These calculated values have been blurred a little, so none is exact.

In the approximate r²SCAN+rVV10 with HSE06 band edges description of cubic GaAs(100) covered by tetragonal Cu2HgGeS4(001), the ΔEc (Cu2HgGeS4 relative to GaAs) is about -1.79 eV.
For reference, the approximate HSE06 (+/0) defect level above the top of the valence band for a vacancy of B next to a vacancy of N in BN (F-43m) is 2.16 eV.
We consider a-Ti0.50Si0.50/Si interface model 10 with Ga_Si in plane 2 (site 1, 4 Si in the first shell), for which the approximate r²SCAN (VASP, relaxed) ΦBn shift is 0.2 eV.
Turning to substitutional N on Ge or Si sites at the Si0.5Ge0.5/Si(110) interface (1.19·10¹⁴ at./cm²) (remark: another sort of site lies lower; the alloy is an ordered stand-in), the approximate r²SCAN shift in band alignment of Si0.5Ge0.5 with respect to silicon amounts to about 0.0 eV.
In the case of a magnesium–carbon defect pair (Mg_B–C_N) in h-BN (P6_3/mmc, no. 194) (remark: C_N–Mg_B(-1) has rearranged away from the named sites), the (0/-) defect level above the top of the valence band from approximate r²SCAN is 1.91 eV.
We consider V_Ti-mediated Ga_Ti diffusion in C54 TiSi2, for which the approximate r²SCAN upper limit on E_mig for 3D diffusion is about 3.56 eV.
The value we adopt for the approximate HSE06 energy difference ΔE (Si site in the bulk-like region of Si0.75Ge0.25 minus main interfacial site) of Te in place of Ge or Si at the interface of Si0.75Ge0.25 on Si(001) (1.69×10¹⁴ per cm²) (remark: the alloy is an ordered stand-in) is about -0.04 eV.
Note on a hydrogen–fluorine defect pair (H_i–F_O) in baddeleyite (ZrO2): metastable (2+/+) defect level above the top of the valence band with approximate r²SCAN is about 4.2 eV.
The predicted association energy for neutral pair from neutral constituents (positive if bound) for a titanium–silicon defect pair (Ti_Ga–Si_Ga) in beta-Ga2O3 (C2/m, no. 12), using approximate HSE06, is about 0.39 eV.
This section concerns 1L-CdBr2/1L-In2Se3-tet, whose ΔEc (CdBr2 relative to In2Se3-tet) in approximate r²SCAN+rVV10 with HSE06 band edges is about 0.31 eV.
Result for a tetragonal TiAl3(112)/tetragonal TiAl(101) junction, approximate r²SCAN+rVV10 level, work of separation per unit area: about 3.4 J m⁻².
Entry for H (interstitial) at the boundary between the Si0.5Ge0.5 layer and the underlying Si(001) (1.69·10¹⁴ at./cm²) (remark: the alloy is an ordered stand-in): approximate HSE06 interface segregation energy E_seg with respect to bulk Si = about 0.09 eV.
The approximate HSE06 data give the association energy for neutral pair from neutral constituents (positive if bound) for a titanium–gallium defect pair (Ti_Al–Ga_Al) in alpha-Al2O3 as about -0.11 eV.
